Machine-learning estimates, not calculations

Q: What does ML-predicted HSE06 give for an extra, interstitial C atom beside W substituting for Hf in Hf0.5Zr0.5O2 in hafnia's polar orthorhombic form, with Hf and Zr in alternate (001) planes (remark: shallow levels aren't counted)?
A: The position of the +4/+2 level above the VBM is 2.72 eV.

Q: What does ML-predicted HSE06 give for the K_Si-Ti_C complex in 4H-SiC (remark: shallow levels aren't counted)?
A: The ε(-1/-2) − E_V is 2.46 eV.

Q: What does surrogate HSE06 give for a complex of substitutional cadmium on the gallium sublattice and a Li_i interstitial in β-Ga2O3 in C2/m (remark: shallow levels aren't counted)?
A: The energy of the +2/+1 transition above the valence band top is 0.29 eV.

Task: estimate the ML-predicted HSE06 result for the Ge_Si-La_Si complex in beta-Si3N4 in P63/m (remark: shallow levels aren't counted).
Answer: transition level above valence band (+1/0) 0.59 eV

Task: estimate the ML-estimated HSE06 result for Al substituting for In paired with Ag occupying one In site at nearest-neighbour distance in bixbyite In2O3 in Ia-3 (remark: shallow levels aren't counted).
Answer: energy of the 0/-1 transition above the valence band top 1.22 eV

Task: estimate the ML-estimated HSE06 result for an Al atom occupying a Hf site paired with a missing Hf atom in polar orthorhombic HfO2 in Pca21 (remark: shallow levels aren't counted).
Answer: E(-1/-2) − E_VBM 1.95 eV

Q: What does ML-predicted HSE06 give for the Ti-on-Ge substitution as a nearest neighbour of Cl on the Ge sublattice in diamond-cubic Ge (remark: shallow levels aren't counted)?
A: The +3/+2 level, VBM-referenced is 0.05 eV.

Q: What does ML-estimated HSE06 give for Nb at a Zr site next to a Mn_i interstitial in monoclinic ZrO2 (remark: shallow levels aren't counted)?
A: The transition level above valence band (0/-1) is 4.38 eV.